trigonal Te(10-10)/cubic AlP(110) interface, fit 2 | ML-r²SCAN+rVV10 with HSE06 band edges | valence offset (film less substrate): 1.32 eV
cubic RbH(110)/vacancy-ordered double perovskite Cs2ZrCl6(100) interface | ML-r²SCAN+rVV10 with HSE06 band edges | valence offset (film less substrate): 2.90 eV
F-43m VFeSb(110) on R-3 MnTiO3(01-12) | ML-r²SCAN+rVV10 with HSE06 band edges | valence offset (film less substrate): 1.59 eV
fluorite ThO2(111)/cubic BeSe(110) interface | ML-r²SCAN+rVV10 with HSE06 band edges | valence offset (film less substrate): -2.37 eV
rhombohedral RbTmS2(0001)/cubic SrS(100) interface, fit 2 | ML-r²SCAN+rVV10 with HSE06 band edges (remark: 4f levels left out) | valence offset (film less substrate): 2.93 eV
cubic Si(111)/hexagonal BaAgSb(10-12) interface | ML-r²SCAN+rVV10 with HSE06 band edges | valence offset (film less substrate): -0.59 eV
rhombohedral CsGeI3(11-20)/cubic C(110) interface | ML-r²SCAN+rVV10 with HSE06 band edges | valence offset (film less substrate): 1.90 eV
rhombohedral RbTmS2(10-14)/cubic Bi4Si3O12(110) interface | ML-r²SCAN+rVV10 with HSE06 band edges (remark: 4f levels left out) | valence offset (film less substrate): 1.66 eV
monoclinic Bi2Se3O10(100)/tetragonal Ba3In2O6(001) interface | ML-r²SCAN+rVV10 with HSE06 band edges | valence offset (film less substrate): -1.69 eV
R-3m B6As(0001) on R-3m Ca2Pt3O8(0001) | ML-r²SCAN+rVV10 with HSE06 band edges | valence offset (film less substrate): -0.23 eV
cubic GaP(100)/M'-GdTaO4(001) interface, fit 3 | ML-r²SCAN+rVV10 with HSE06 band edges (remark: 4f levels left out) | valence offset (film less substrate): 3.88 eV
TiO2(112) (I4_1/amd)/trigonal CaI2(0001) interface | ML-r²SCAN+rVV10 with HSE06 band edges | valence offset (film less substrate): -1.88 eV
chalcopyrite CuBS2(101)/orthorhombic BaSi2O5(100) interface, fit 2 | ML-r²SCAN+rVV10 with HSE06 band edges | valence offset (film less substrate): 2.01 eV
monoclinic HfSe3(001)/cubic SrCl2(110) interface | ML-r²SCAN+rVV10 with HSE06 band edges | valence offset (film less substrate): 1.46 eV
Pm-3m CsHgF3(100) on Pm-3m Mg3NF3(100) | ML-r²SCAN+rVV10 with HSE06 band edges | valence offset (film less substrate): -0.72 eV
orthorhombic Sr2Ta2O7(010)/orthorhombic YAlO3(100) interface | ML-r²SCAN+rVV10 with HSE06 band edges | valence offset (film less substrate): -0.58 eV
cubic NaCl(100)/cubic MgSe(100) interface | ML-r²SCAN+rVV10 with HSE06 band edges | valence offset (film less substrate): -3.13 eV
cubic BaS(100)/cubic PbS(100) interface | ML-r²SCAN+rVV10 with HSE06 band edges | valence offset (film less substrate): -1.51 eV
orthorhombic Ca3SiO(110)/stannite Cu2CdGeTe4(110) interface | ML-r²SCAN+rVV10 with HSE06 band edges | valence offset (film less substrate): 0.56 eV
orthorhombic Bi2SiO5(100)/chalcopyrite CaGeN2(001) interface | ML-r²SCAN+rVV10 with HSE06 band edges | valence offset (film less substrate): -1.08 eV
cubic GaN(110)/tetragonal Si3Ge(110) [diamond structure (100)] interface | ML-r²SCAN+rVV10 with HSE06 band edges | valence offset (film less substrate): -1.93 eV
phase III KNO3(11-20)/rhombohedral RbLaSe2(0001) interface, fit 2 | ML-r²SCAN+rVV10 with HSE06 band edges | valence offset (film less substrate): -4.19 eV
Fm-3m CeO2(111) on P42/mnm GeO2(100) | ML-r²SCAN+rVV10 with HSE06 band edges | valence offset (film less substrate): 0.66 eV
Fm-3m Li2S(110) on Fm-3m Rb2S(110) | ML-r²SCAN+rVV10 with HSE06 band edges | valence offset (film less substrate): -0.30 eV
defect chalcopyrite ZnIn2Se4(100)/cubic BeS(110) interface, fit 2 | ML-r²SCAN+rVV10 with HSE06 band edges | valence offset (film less substrate): 0.53 eV
tetragonal AlGaAs2(112) [zincblende (110)]/cubic Cu3VS4(110) interface | ML-r²SCAN+rVV10 with HSE06 band edges | valence offset (film less substrate): 0.44 eV
cubic CsF(110)/rhombohedral Al4C3(0001) interface | ML-r²SCAN+rVV10 with HSE06 band edges | valence offset (film less substrate): -4.69 eV
tetragonal CsN3(112)/orthorhombic Ge2ON2(100) interface, fit 2 | ML-r²SCAN+rVV10 with HSE06 band edges | valence offset (film less substrate): 1.37 eV
F-43m ZnS(100) on P-4m2 Si3Ge(210) [diamond structure (310)] | ML-r²SCAN+rVV10 with HSE06 band edges | valence offset (film less substrate): -1.64 eV
cubic MgS(100)/orthorhombic InGaN2(100) [wurtzite (11-20)] interface | ML-r²SCAN+rVV10 with HSE06 band edges | valence offset (film less substrate): -0.64 eV
Fm-3m HgF2(110) on R-3m NaHoS2(10-14), fit 2 | ML-r²SCAN+rVV10 with HSE06 band edges (remark: 4f levels left out) | valence offset (film less substrate): -1.98 eV
F-43m BeS(100) on Fd-3m Si(110), fit 2 | ML-r²SCAN+rVV10 with HSE06 band edges | valence offset (film less substrate): -1.91 eV